Machine-learning estimates, not calculations

formula  functional  work of separation [J/m²]
film of Rb2HgO2(001) (I4/mmm) on Sr3Ti2O7(001) (I4/mmm)  ML-r2SCAN+rVV10  0.7